Approximate values from a learned model for real and hypothetical materials

Sc3Zn on amorphous HfO2 was studied in ML-r2SCAN meta-GGA (remark: a learned potential made the glass; this method failed a lab check), where its effective workfunction Φ_eff equals 3.35 eV.